Surrogate-model predictions

compound; symmetry; case; method; remark; (4+/2+) defect level above the top of the valence band [eV]
cubic Y2O3; Ia-3; As on O's site next to a vacancy of Y; ML-HSE06 hybrid DFT; shallow levels aren't counted; 1.6